Crystal  Symmetry  Case  Theory  Remark  Result
Pt3CTe  P2/m  (10-1) surface  ML-r2SCAN+rVV10  -  vacuum work function 4.78 eV
NiFeGaO4  P4_122  -  ML-r2SCAN+U  without LO-TO splitting  maximum zone-center phonon frequency (no LO-TO splitting) 701 1/cm
interface between CaSi and AlAs (001)  -  -  ML-r2SCAN with HSE06 band edges  this method failed a lab check  n-SBH 0.60 eV
CsNaLa2Th5O8  I-4m2  -  ML-r2SCAN+rVV10  -  formation enthalpy -2.77 eV per atom